Within ML-r²SCAN+rVV10, rhombohedral Al3Ba2La3Ra4S15 (R-3m, rhombohedral) (T = 300 K) is found to have a heat-capacity-weighted anharmonic phonon linewidth as a percentage of frequency of 3.64.
Within ML-r2SCAN, CdPdF6 (R-3) (at 300 K) is found to have a heat-capacity-weighted anharmonic phonon linewidth as a percentage of frequency of 4.27.
monoclinic AsGe2NO7Zr (P2_1, monoclinic) (T = 300 K) was studied in ML-r2SCAN, where its heat-capacity-weighted anharmonic phonon linewidth as a percentage of frequency equals 2.48.
Within ML-r²SCAN+rVV10, orthorhombic HgMg2Te3 (Cmc2_1, orthorhombic) (T = 300 K) is found to have a heat-capacity-weighted anharmonic phonon linewidth as a percentage of frequency of 3.13.
Within ML-r²SCAN+U, triclinic Ag3AlBa4F24Ni4 (P-1, triclinic) (T = 300 K) is found to have a heat-capacity-weighted anharmonic phonon linewidth as a percentage of frequency of 5.12.
Within ML-r2SCAN, monoclinic barium zirconium trisulfide (BaZrS3) (Cm, monoclinic) (T = 300 K) is found to have a heat-capacity-weighted anharmonic phonon linewidth as a percentage of frequency of 6.33.
Within ML-r2SCAN, Rb4Be3O5 (C2/c) (at 300 K) is found to have a heat-capacity-weighted anharmonic phonon linewidth as a percentage of frequency of 6.40.
Within ML-r²SCAN+U, CdSnF6 (R-3) (at 300 K) is found to have a heat-capacity-weighted anharmonic phonon linewidth as a percentage of frequency of 5.18.
Within ML-r²SCAN+rVV10, rhombohedral GaPSeSi (R3m, rhombohedral) (T = 300 K) is found to have a heat-capacity-weighted anharmonic phonon linewidth as a percentage of frequency of 0.38.
Ag6SiO4(CrO4) (I41/amd) (at 300 K) was studied in ML-r2SCAN, where its heat-capacity-weighted anharmonic phonon linewidth as a percentage of frequency equals 6.06.
Within ML-r²SCAN+rVV10, CsNdSe2 (R-3m) (at 300 K) is found to have a heat-capacity-weighted anharmonic phonon linewidth as a percentage of frequency of 1.51.
trigonal CdIrMnO6 (P-31c, trigonal) (T = 300 K) was studied in ML-r²SCAN+U, where its heat-capacity-weighted anharmonic phonon linewidth as a percentage of frequency equals 1.05.